Read every value below as a machine-learned estimate of what the stated method would give, not as a calculation or measurement. Some random noise has been added.

ML-predicted r2SCAN predicts the relaxed work of separation (cost per unit area of detaching the film, with the impurity on the more favourable face) for CuAu(101) on Ti-ended TiB2(0001) (aluminium diboride structure) with a sheet density of 1.1e15 S atoms per cm² where the two meet (remark: not checked against measurements) to be 0.3 J/m2.
With the ML-predicted r2SCAN functional, the interfacial dopant segregation energy for an interstitial Cl atom where Ti2Cu3 meets Ge(001) (remark: an idealized interface) works out to -3.5 eV.
Turning to the Nb_i defect attached to a vacancy decorated with one Mg on adjacent substitutional sites in germanium, the ML-predicted HSE06 sequential binding energy (energy with which the preformed neutral cluster holds one further neutral interstitial) amounts to 2.6 eV.
According to ML-predicted r2SCAN, the dopant segregation energy (best interface site relative to the semiconductor interior, negative if the interface is preferred) for B substituting for Si at the interface of Sr on Si(001) (remark: an idealized interface) equals -0.7 eV.
For Re at a site normally held by Si and the Hf-on-Si substitution on neighbouring sites in SiGe, we find the ML-predicted HSE06 neutral complex binding energy to be 0.9 eV.
For the Cr(110)/TaN(110) (rock salt structure) junction incorporating 0.50 ML of B (remark: this method has passed no lab check, and failed one on pairs that react), ML-predicted r2SCAN+rVV10 gives the work of separation after relaxation as about 3.70 J/m².
Entry for Ni on the Ge sublattice as a nearest neighbour of substitutional H on the Ge site in germanium: ML-predicted HSE06 binding energy (cost of moving the two defects far apart, all species neutral) = 0.99 eV.
This section concerns the dopant-decorated vacancy Ga3V in germanium after capturing an extra Cu atom between lattice sites, whose interstitial trapping energy (energy before capture minus energy after, neutral charge states throughout) in ML-predicted HSE06 is 2.7 eV.
ML-predicted r2SCAN predicts the interface segregation energy (lowest-energy interface site minus semiconductor bulk site) for a single Au interstitial located at the Si(110)/ZrW2 boundary (remark: an idealized interface) to be about -3.7 eV.
